{"compound": "Nb2AlC/β-Ga2O3(100) metal-semiconductor junction", "method": "ML-DFT-r2SCAN", "interface energy [J/m²]": -1.27}
{"compound": "Ac2HfCdGaSe6", "space_group": "No. 4", "method": "ML-DFT-HSE06", "predicted band gap [eV]": 0.54}
{"compound": "Nb3Zn3N", "space_group": "No. 227", "system": "Nb_Zn + Zn_Nb antisite pair, charge: 0", "method": "ML-DFT-r2SCAN", "energy to exchange two nearby atoms [eV]": 3.09}
{"compound": "(10-11) RbYTe2 surface", "space_group": "No. 194", "method": "ML-r²SCAN+rVV10", "surface energy [J/m²]": 0.53}
{"compound": "Ga", "space_group": "Im-3m", "system": "dilute Zr solute", "method": "ML-DFT-r2SCAN", "heat of solution from its element [eV]": -1.34}
{"compound": "CaSrHf2N4", "space_group": "No. 166", "method": "ML-DFT-r2SCAN", "formation energy [eV per atom]": -1.71}
{"compound": "Co2Ge", "space_group": "No. 62", "system": "neutral vacant germanium site (VGe), in the germanium-rich limit", "method": "ML-DFT-r2SCAN", "formation energy [eV]": 1.44}
{"compound": "DyBO3", "space_group": "Pnma", "method": "ML-r²SCAN+rVV10", "mean linear thermal expansion at 300 K [ppm/K]": 9.0}
{"compound": "Pt2Si(112) with a Tl(0001) overlayer", "method": "ML-r²SCAN+rVV10", "remark": "this method failed a lab check", "work of separation [J/m²]": 1.72}
{"compound": "NdCo3Ga2", "space_group": "No. 65", "method": "ML-DFT-r2SCAN", "remark": "4f levels left out", "predicted band gap [eV]": 0.00}
{"compound": "AlxGa1−xAs (x = 0.9375)/Zn0.5625Mg0.4375S0.25Se0.75 heterojunction, pseudomorphic on Si(110)", "method": "ML-HSE06 + spin-orbit coupling", "remark": "this method failed a lab check", "hole barrier from the first layer into the second [eV]": 1.10}
{"compound": "(10-11) YPo2Au3 surface", "space_group": "No. 191", "method": "ML-DFT-r2SCAN", "work function [eV]": 4.49}
{"compound": "tetragonal AlInP2(001) [zincblende (100)]/monoclinic YTaO4(001) junction", "method": "ML-r²SCAN+rVV10", "remark": "this method failed a lab check", "work of separation [J/m²]": 0.69}
{"compound": "a-Si23.8Al14O49.8N12.5", "method": "ML-DFT-HSE06", "remark": "a learned potential made the glass", "predicted gap with tail states [eV]": 4.80}
{"compound": "IrBaZnSc", "space_group": "No. 71", "method": "ML-DFT-r2SCAN", "bulk modulus [GPa]": 42.3}
{"compound": "Pnma Sb2S3(100) on Ia-3 Y2O3(110)", "method": "ML-r²SCAN+rVV10", "remark": "this method failed a lab check", "work of separation [J/m²]": 0.68}